According to ML-r2SCAN+rVV10 with HSE06 band edges, cubic GaAs (111)B grown on cubic Sc2O3 (110) has a hole barrier from GaAs into Sc2O3 of 3.22 eV.

According to ML-r2SCAN+rVV10 with HSE06 band edges, rhombohedral Al2O3 (0001) grown on tetragonal Ca4As2O (001) has a hole barrier from Al2O3 into Ca4As2O of -4.16 eV.

According to ML-r2SCAN+rVV10 with HSE06 band edges, orthorhombic K2PtS2 (011) grown on half-Heusler TaRuSb (110) has a hole barrier from K2PtS2 into TaRuSb of -1.33 eV.

At the ML-r2SCAN+rVV10 with HSE06 band edges level, orthorhombic Ag2O3 (010) grown on cubic Si (110), lattice match 4 shows a hole barrier from Ag2O3 into Si of -1.19 eV.

At the ML-r2SCAN+rVV10 with HSE06 band edges level, rhombohedral NaYS2 (10-14) grown on zircon TbVO4 (100) (remark: 4f levels left out) shows a hole barrier from NaYS2 into TbVO4 of 2.60 eV.

At the ML-r2SCAN+rVV10 with HSE06 band edges level, tetragonal ThOTe (001) grown on cubic InAs (110), lattice match 2 shows a hole barrier from ThOTe into InAs of -0.33 eV.

According to ML-r2SCAN+rVV10 with HSE06 band edges, antiferroelectric PbZrO3 (011) grown on hexagonal MoSe2 (0001) has a hole barrier from PbZrO3 into MoSe2 of -1.19 eV.

According to ML-r2SCAN+rVV10 with HSE06 band edges, rhombohedral CuRhO2 (01-12) grown on tetragonal Cu2CdSiTe4 (001) has a hole barrier from CuRhO2 into Cu2CdSiTe4 of -0.67 eV.

According to ML-r2SCAN+rVV10 with HSE06 band edges, cubic KCl (100) grown on tetragonal CuGaSe2 (101) has a hole barrier from KCl into CuGaSe2 of -2.54 eV.

According to ML-r2SCAN+rVV10 with HSE06 band edges, Fm-3m KF(100) on P-4m2 InGaP2(001) [zincblende (100)] has a hole barrier from KF into InGaP2 of -4.98 eV.

According to ML-r2SCAN+rVV10 with HSE06 band edges, rhombohedral RbTmO2 (0001) grown on hexagonal Si3N4 (10-10) (remark: 4f levels left out) has a hole barrier from RbTmO2 into Si3N4 of 2.82 eV.

According to ML-r2SCAN+rVV10 with HSE06 band edges, cubic MgS (100) grown on cubic Li2S (110) has a hole barrier from MgS into Li2S of 0.04 eV.

At the ML-r2SCAN+rVV10 with HSE06 band edges level, tetragonal Zr3GeO8 (103) grown on cubic CdTe (110) shows a hole barrier from Zr3GeO8 into CdTe of -2.74 eV.

According to ML-r2SCAN+rVV10 with HSE06 band edges, orthorhombic BaZnOS (001) grown on hexagonal BN (0001) has a hole barrier from BaZnOS into BN of 2.09 eV.

At the ML-r2SCAN+rVV10 with HSE06 band edges level, orthorhombic GeAsSe (001) grown on orthorhombic FeP2 (101) shows a hole barrier from GeAsSe into FeP2 of -0.54 eV.

At the ML-r2SCAN+rVV10 with HSE06 band edges level, cubic Rb2Se (111) grown on rhombohedral RbPrSe2 (10-14) (remark: 4f levels left out) shows a hole barrier from Rb2Se into RbPrSe2 of 0.17 eV.

At the ML-r2SCAN+rVV10 with HSE06 band edges level, cubic HgF2 (111) grown on hexagonal MoTe2 (0001) shows a hole barrier from HgF2 into MoTe2 of -2.26 eV.

At the ML-r2SCAN+rVV10 with HSE06 band edges level, Pnma Sb2S3(100) on C2/c LaNbO4(22-1) shows a hole barrier from Sb2S3 into LaNbO4 of 2.13 eV.

At the ML-r2SCAN+rVV10 with HSE06 band edges level, cubic SrF2 (110) grown on cubic PtP2 (110), lattice match 4 shows a hole barrier from SrF2 into PtP2 of -4.54 eV.

According to ML-r2SCAN+rVV10 with HSE06 band edges, Pm-3m CsCl(110) on I-42d ZnSnAs2(110) has a hole barrier from CsCl into ZnSnAs2 of -3.18 eV.

At the ML-r2SCAN+rVV10 with HSE06 band edges level, tetragonal BaTiO3 (100) grown on tetragonal Cu2HgGeS4 (001) shows a hole barrier from BaTiO3 into Cu2HgGeS4 of -1.42 eV.

At the ML-r2SCAN+rVV10 with HSE06 band edges level, cubic GaSb (110) grown on cubic Cu3TaSe4 (110) shows a hole barrier from GaSb into Cu3TaSe4 of 1.02 eV.

At the ML-r2SCAN+rVV10 with HSE06 band edges level, Fd-3m ZnAl2O4(110) on P4mm BaTiO3(110) shows a hole barrier from ZnAl2O4 into BaTiO3 of -0.11 eV.

According to ML-r2SCAN+rVV10 with HSE06 band edges, orthorhombic Ag2SO4 (001) grown on monoclinic SrBiO3 (010) has a hole barrier from Ag2SO4 into SrBiO3 of -1.19 eV.